Predictions of a model fitted to DFT for materials that may not exist (not first-principles results):

When the InxGa1−xSb (x = 0.125)/MgSe1−xTex (x = 0.5625) heterojunction on GaSb(110) is calculated with ML-HSE06 + spin-orbit coupling (remark: this method failed a lab check), the electron barrier from the first layer into the second is 0.61 eV.
When the AlP1−xSbx (x = 0.9375)/GaAs1−xSbx (x = 0.75) heterojunction on InP(001) is calculated with ML-HSE06 + spin-orbit coupling (remark: this method failed a lab check), the electron barrier from the first layer into the second is -0.19 eV.
When Zn0.5625Cd0.4375S0.75Te0.25/In0.25Al0.1875Ga0.5625As0.875Sb0.125 on InP(001) is calculated with ML-HSE06 + spin-orbit coupling (remark: this method failed a lab check), the electron barrier from the first layer into the second is -0.07 eV.
When In0.1875Al0.6875Ga0.125N/AlN on GaN(10−10) is calculated with ML-HSE06 + spin-orbit coupling (remark: this method failed a lab check), the electron barrier from the first layer into the second is 1.04 eV.
We ran ML-HSE06 + spin-orbit coupling on ZnO/In0.125Ga0.875N on Cd0.25Zn0.75O(10−10) (remark: this method failed a lab check) and found that its electron barrier from the first layer into the second is -0.01 eV.
We ran ML-HSE06 + spin-orbit coupling on the Si1−xGex (x = 0.25)/Si1−xGex (x = 0.34375) heterojunction on GaAs(001) (remark: this method failed a lab check) and found that its electron barrier from the first layer into the second is 0.09 eV.
When the germanium/AlxGa1−xAs (x = 0.875) heterojunction on Al0.5625Ga0.4375As(110) is calculated with ML-HSE06 + spin-orbit coupling (remark: this method failed a lab check), the electron barrier from the first layer into the second is 0.11 eV.
When the GaAs1−xPx (x = 0.0625)/MgSe1−xTex (x = 0.0625) heterojunction on GaAs(001) is calculated with ML-HSE06 + spin-orbit coupling (remark: this method failed a lab check), the electron barrier from the first layer into the second is 0.34 eV.
We ran ML-HSE06 + spin-orbit coupling on the AlAs0.5P0.25Sb0.25/InxGa1−xP (x = 0.125) heterojunction on GaAs(110) (remark: this method failed a lab check) and found that its electron barrier from the first layer into the second is 0.25 eV.
We ran ML-HSE06 + spin-orbit coupling on the aluminum arsenide/ZnxMg1−xSe (x = 0.3125) heterojunction on InP(001) (remark: this method failed a lab check) and found that its electron barrier from the first layer into the second is 0.05 eV.
When the Zn0.25Mg0.75S0.1875Se0.8125/MgS1−xTex (x = 0.4375) heterojunction on InP(110) is calculated with ML-HSE06 + spin-orbit coupling (remark: this method failed a lab check), the electron barrier from the first layer into the second is 0.48 eV.
We ran ML-HSE06 + spin-orbit coupling on the In0.75Al0.1875Ga0.0625As0.75Sb0.25/In0.4375Al0.5625As0.5Sb0.5 heterojunction on InP(110) (remark: this method failed a lab check) and found that its electron barrier from the first layer into the second is 0.53 eV.